Estimated by a model fitted to DFT

Formula, Symmetry, System, Functional, Remark, Result
rock-salt magnesium oxide, -, Ca_Mg-V_O associate, estimated DFT-HSE06, -, binding energy (positive if they attract) (between neutral defects) 0.1 eV
wurtzite aluminum nitride, #186, As_Al-Cr_i associate, surrogate DFT-HSE06, -, binding energy (positive if they attract) (As_Al(+2) + Cr_i(+2) → As_Al–Cr_i(+4)) -1.88 eV
garnet YAG, -, "Ta_i diffusion, net charge 0", surrogate DFT-r2SCAN, -, migration barrier 1.12 eV
sinoite (disilicon dinitride oxide), -, Ga_O-H_i associate, surrogate DFT-HSE06, shallow levels aren't counted, transition level below conduction band (+3/+2) 6.34 eV
zinc-blende gallium arsenide, -, Na_Ga-Te_As associate, ML-predicted DFT-HSE06, -, binding energy (positive if they attract) (Na_Ga(-2) + Te_As(+1) → Na_Ga–Te_As(-1)) 0.86 eV
monoclinic ZrO2, P21/c, Sc on Zr's site next to W on Zr's site, ML-predicted DFT-HSE06, -, binding energy (positive if they attract) (between neutral defects) 3.23 eV
β-gallium oxide, #12, Mg_Ga-Na_Ga associate, ML-estimated DFT-HSE06, shallow levels aren't counted, transition level above valence band (0/-1) 1.24 eV
diamond-cubic germanium, -, C_Ge-Zn_Ge associate, ML-DFT-HSE06, -, binding energy (positive if they attract) (between neutral defects) 0.4 eV
wurtzite gallium nitride, -, Hf_Ga-Mn_Ga associate, estimated DFT-HSE06, shallow levels aren't counted, transition level above valence band (+2/+1) 0.41 eV
c-silicon, -, Au_Si-Pd_Si associate, estimated DFT-HSE06, -, binding energy (positive if they attract) (Fermi level at the valence band's top) 1.24 eV
bcc tantalum, -, vacancy-mediated potassium diffusion on the tantalum sublattice, estimated DFT-r2SCAN, -, migration barrier 1.47 eV
monoclinic hafnium oxide, -, La_Hf-K_i associate, ML-predicted DFT-HSE06, -, binding energy (positive if they attract) (La_Hf(+1) + K_i(+1) → La_Hf–K_i(+2)) 0.11 eV